NbV2Si6 in C222, neutral Si vacancy, Si-rich by ML-DFT-r2SCAN → variation of the total magnetic moment 0.00 Bohr magnetons
trigonal SrZn₇O₈ in #156, neutral Zn vacancy defect (v_{Zn}), under zinc-rich conditions by ML-DFT-r2SCAN → variation of the total magnetic moment 1.51 Bohr magnetons
monoclinic Sr₃Ca₂Si₂N₆ in #15, neutral Sr vacancy defect (v_{Sr}), under strontium-rich conditions by ML-DFT-r2SCAN → variation of the total magnetic moment 1.91 Bohr magnetons
rhombohedral Hf₂TaW₃ in #166, neutral W vacancy defect (v_{W}), under tungsten-rich conditions by ML-DFT-r2SCAN → variation of the total magnetic moment -0.01 Bohr magnetons
monoclinic dipraseodymium trioxide in #12, neutral O vacancy defect (v_{O}), under oxygen-rich conditions by ML-DFT-r2SCAN (remark: 4f moments left out) → variation of the total magnetic moment 0.00 Bohr magnetons
monoclinic Fe₃Ni₂Bi₃Se₆O₆ in #3, neutral Fe vacancy defect (v_{Fe}), under iron-rich conditions by ML-r²SCAN+U → variation of the total magnetic moment 3.05 Bohr magnetons
hexagonal HfAs in #194, neutral As vacancy defect (v_{As}), under arsenic-rich conditions by ML-DFT-r2SCAN → variation of the total magnetic moment -0.01 Bohr magnetons
monoclinic ZnInSiN₃ in #9, neutral Si vacancy defect (v_{Si}), under silicon-rich conditions by ML-DFT-r2SCAN → variation of the total magnetic moment 0.04 Bohr magnetons
Sc3SbO7 in Cmcm, neutral Sc vacancy, Sc-rich by ML-DFT-r2SCAN → variation of the total magnetic moment 1.08 Bohr magnetons
tetragonal germanium disulphide in #122, neutral S vacancy defect (v_{S}), under sulfur-rich conditions by ML-r²SCAN+rVV10 → variation of the total magnetic moment 0.00 Bohr magnetons
tetragonal CsHf₄O₇N in #84, neutral O vacancy defect (v_{O}), under oxygen-rich conditions by ML-DFT-r2SCAN → variation of the total magnetic moment 0.00 Bohr magnetons
monoclinic Sn₄La₂PdMnO₁₂ in #12, neutral Pd vacancy defect (v_{Pd}), under palladium-rich conditions by ML-DFT-r2SCAN → variation of the total magnetic moment 0.30 Bohr magnetons
double perovskite Ba₂MgUO₆, neutral O vacancy defect (v_{O}), under oxygen-rich conditions by ML-DFT-r2SCAN → variation of the total magnetic moment 2.05 Bohr magnetons
orthorhombic Zr₃GeO in #63, neutral O vacancy defect (v_{O}), under oxygen-rich conditions by ML-DFT-r2SCAN → variation of the total magnetic moment 0.00 Bohr magnetons
Nb3Mo6Pt19 in P-42m, neutral Mo vacancy, Mo-rich by ML-DFT-r2SCAN → variation of the total magnetic moment 0.00 Bohr magnetons
cubic Sc₄YRu in #216, neutral Ru vacancy defect (v_{Ru}), under ruthenium-rich conditions by ML-DFT-r2SCAN → variation of the total magnetic moment 0.02 Bohr magnetons